Estimates for ideal, clean interfaces

P312 SrGeTeO6(11-20) on Pnma BeAl2O4(100) by ML-r2SCAN+rVV10 => work of separation 2.08 J/m²
P6$_{3}$/mmc Sr(0001) deposited on Pm$\bar{3}$m HoTl(110) by ML-r2SCAN+rVV10 => work of separation 1.4 J/m²
Os(0001)/rutile-structured IrO$_{2}$(110) stack by ML-r2SCAN+rVV10 (remark: this method has passed no lab check, and failed one on pairs that react) => work of separation 2.65 J/m²
P6$_{3}$/mmc V$_{2}$GaC(0001) deposited on Cccm SrGa$_{2}$Te$_{4}$(110) by ML-r2SCAN+rVV10 (remark: this method failed a lab check: work of separation) => work of separation 2.64 J/m²
Pm$\bar{3}$m YPd$_{3}$(111) deposited on P$\bar{1}$ Ca$_{2}$V$_{2}$O$_{7}$(100) by ML-r2SCAN+rVV10 (remark: this method failed a lab check: work of separation) => work of separation 1.52 J/m²
Fm$\bar{3}$m Ar(100) deposited on Fm$\bar{3}$m BaF$_{2}$(111) by ML-r2SCAN+rVV10 => work of separation 0.1 J/m²
Fd$\bar{3}$m PrPt$_{2}$(110) deposited on Pnma LaScO$_{3}$(100) by ML-r2SCAN+rVV10 (remark: this method failed a lab check: work of separation) => work of separation 1.8 J/m²
C2/m CuNbO3(110) on F-43m CdTe(110) by ML-r2SCAN+rVV10 => work of separation 0.54 J/m²
Pm-3n Nb3Te(111) on P63mc ZnS(0001)A by ML-r2SCAN+rVV10 (remark: this method failed a lab check: work of separation) => work of separation 2.4 J/m²
Fm-3m La(111) on P4/mmm FePt(101) by ML-r2SCAN+rVV10 => work of separation 3.4 J/m²
Fm$\bar{3}$m Pt(111) deposited on F$\bar{4}$3m ThNiSn(100) by ML-r2SCAN+rVV10 (remark: this method failed a lab check: work of separation) => work of separation 3.6 J/m²
I4/mmm Pt$_{2}$Si(100) deposited on Pm$\bar{3}$m HoMg(100) by ML-r2SCAN+rVV10 => work of separation 3.75 J/m²
Fm-3m Au(111) on R-3c CaCO3(10-11) by ML-r2SCAN+rVV10 (remark: this method failed a lab check: work of separation) => work of separation 0.45 J/m²
Cmcm HfGe2(001) on Fm-3m Ag(100) by ML-r2SCAN+rVV10 => work of separation 1.93 J/m²
I4/mmm TiAl$_{3}$(001) deposited on Pnma Ir$_{2}$Si(100) by ML-r2SCAN+rVV10 => work of separation 5.5 J/m²
Pm$\bar{3}$m NbO(110) deposited on Fm$\bar{3}$m Pt(111) by ML-r2SCAN+rVV10 => work of separation 3.46 J/m²